These calculated values have been blurred a little, so none is exact.

As for BiITe on MoSe2, the electron barrier from the lower sheet into the upper with approximate r²SCAN+rVV10 with HSE06 band edges comes out at about -0.83 eV.
The short answer is that the approximate r²SCAN+rVV10 with HSE06 band edges electron barrier from the lower sheet into the upper for SnSe2 on CdI2 is -1.76 eV.
The approximate r²SCAN+rVV10 with HSE06 band edges prediction for the electron barrier from the lower sheet into the upper of the 2D heterostructure ZrSe3/InSe is -0.49 eV.
Approximate r²SCAN+rVV10 with HSE06 band edges | the 2D heterostructure MoTe2/ZnPS3 | electron barrier from the lower sheet into the upper | about -0.30 eV
For a system consisting of the 2D heterostructure PtSTe/HfS2 (remark: unreliable, as it has next to no gap), the approximate r²SCAN+rVV10 with HSE06 band edges electron barrier from the lower sheet into the upper is about 0.9 eV.
In the approximate r²SCAN+rVV10 with HSE06 band edges description of the 2D heterostructure PtS2/HfSSe, the electron barrier from the lower sheet into the upper is about 0.78 eV.
Within the approximate r²SCAN+rVV10 with HSE06 band edges approximation, the electron barrier from the lower sheet into the upper for the 2D heterostructure YOI/SnO takes the value about -0.46 eV.
In the case of the 2D heterostructure GaGeTe/WSi2N4, the electron barrier from the lower sheet into the upper from approximate r²SCAN+rVV10 with HSE06 band edges is about -0.91 eV.
Property: electron barrier from the lower sheet into the upper; system: phosphorene on PtSeTe; approximate r²SCAN+rVV10 with HSE06 band edges value: about 0.2 eV.
With approximate r²SCAN+rVV10 with HSE06 band edges, the electron barrier from the lower sheet into the upper for the 2D heterostructure W0.75Mo0.25Se2/HfSe2 is 1.4 eV.
The table lists the approximate r²SCAN+rVV10 with HSE06 band edges electron barrier from the lower sheet into the upper for the 2D heterostructure WS2/MoSi2N4 as -0.01 eV.
Modelling SnS2 on CdI2 with approximate r²SCAN+rVV10 with HSE06 band edges, one finds that the electron barrier from the lower sheet into the upper is -1.58 eV.
We report the approximate r²SCAN+rVV10 with HSE06 band edges electron barrier from the lower sheet into the upper for the 2D heterostructure PbO/SiH as 0.67 eV.
